# ML estimates (not first-principles results)

* Y4PtGa3 (space group Pmm2): ML-r²SCAN bulk modulus B0 77 GPa
* ZnAuO2 (space group C2/m), (110) surface: an ML model of the study of adsorption in HSE06 (starting from r²SCAN's structures) Ead of H using HSE06 -0.81 eV
* InAuAg2Ca4 (space group R-3m): ML-r²SCAN plasma frequency ωp 4.63 eV
* CuPt3Sr4 (space group Pm): ML-r²SCAN elastic shear modulus 24.3 GPa
* Hf5Sn3 on CdS(0001): ML-r²SCAN specific interface energy γi -0.66 J m⁻²
* Si4ON5H (space group Cm): ML-r²SCAN+rVV10 elastic shear modulus 82 GPa
* RhSbP (space group P21/c), point defect S_P, growth conditions most conducive to defect formation: ML-r²SCAN with HSE06 band edges (remark: further charges may be stable) E_form (EF at midgap) 0.57 eV
* Pnnm CrB4(001) on P41212 SiO2(100): ML-r²SCAN+rVV10 with HSE06 band edges (remark: this method failed a lab check) barrier height ΦBn 3.34 eV